Learned estimates of DFT results for real and hypothetical materials (not calculations).

## P2/c NiWO4(120) grown on F-43m SiC(110)
ML-r2SCAN+rVV10 with HSE06 band edges results
valence band offset (NiWO4 relative to SiC): -1.59 eV

## P-4m2 AlGaAs2(100) [zincblende (110)] on Fd-3m Ge(110), fit 4
ML-r2SCAN+rVV10 with HSE06 band edges results
valence band offset (AlGaAs2 relative to Ge): -0.95 eV